Estimates, from a fitted model

For each compound: ML-estimated volume modulus [GPa]; ML-estimated total thermal conductivity [W/(m K)]; ML-estimated Debye temperature Θ_D [kelvins]; ML-estimated shear modulus [gigapascals]
AlTe3 19.8, 1.39, 164, 11.8
Ga1.2Cu1.23Se1.77 66, 3.08, 266, 29.9
LaSbSe 69, 7.8, 246, 34.5
ErNiN [F-43m] 164, 13.8, 375, 84
BaS0.92Te0.08 45.8, 3.02, 233, 25.3
PdB2C2 174, 36.8, 560, 83
Ho2Hf2S7 [Fd-3m] 83, 1.01, 290, 43.0
F10K3PSr 32.8, 1.08, 278, 12.8
InCuTe4 33.2, 1.12, 181, 17.3
CaS0.01W0.99P2O8 [Pnma] 74, 3.76, 439, 41.8
Zn0.9Fe0.1Se [F-43m] 62, 3.98, 262, 26.0
TeCl2 [P21/c] 14.6, 1.23, 148, 8.0
K4SnBr6 12.6, 0.491, 144, 6.7
PrP2 74, 2.33, 342, 43.5
W0.95Mo0.05B2 341, 52, 631, 215
Sr3Al3Ge2SbO14 106, 1.71, 469, 49.1